AuCoY4 (#15) by ML-r2SCAN => lowest bare plasma energy over all polarisations 1.60 eV
Rb2Se3 (#62), H interstitial by ML-r²SCAN+rVV10 with HSE06 band edges (remark: further charges may be stable) => (0/-) defect level below the bottom of the conduction band 0.76 eV
Ca2ClP7 (#11), temperature: 300 K by ML-r²SCAN+rVV10 => κ_ph ∥ c 0.73 W/m·K
Al7Te10 (R32) by ML-r²SCAN+rVV10 and r²SCAN => largest thickness-shear coupling k² 0.1 %
AsMg2Na3O6 (#12) by ML-r²SCAN shifted to the HSE06 gap => absorption threshold for vertical transitions at α = 10 μm⁻¹ 6.01 eV
AgBMg2O4 (#14), neutral O vacancy by ML-HSE06 => ΔM_tot per vacancy -0.001 Bohr magnetons
HfNi9Si2 (#123) by ML-r2SCAN => spin polarisation P(E_F) -44 %
Zr3In on top of AlGaAs2(110) by ML-r²SCAN with HSE06 band edges (remark: this method failed a lab check) => p-SBH 1.02 eV
Ca2Se3TeZn2 (#5) by ML-HSEsol, of the electrons alone, at long wavelengths => birefringence magnitude 0.071
Nb6Sn2Ge (Pm) by ML-r2SCAN => intensity reflection coefficient at 633 nm 55.0 %
Bi2MgS4 (#166) by ML-r2SCAN => mean LO phonon frequency ω_LO 29.7 meV
Cu8Sb6Se (#148) by ML-r²SCAN+rVV10 => avg. Im ε_inter for λ from 800 to 2500 nm 44.9
Ni2Pt8Rh3 (#2) by ML-r2SCAN => Im ε_inter at ħω = 2 eV 26.2
NaBaAs3O9·3H2O (#2) by ML-r2SCAN => DOS effective mass m*_DOS (holes) 14.4 m_e
Rb2GeP2 (Ibam) by ML-r²SCAN+rVV10 shifted to the HSE06 gap => ideal solar cell efficiency for a 0.5 μm thick absorber with direct absorption only 11.6 %
F4K2RbTl (#10) by ML-r2SCAN => E_coh (SOC) 3.56 eV per atom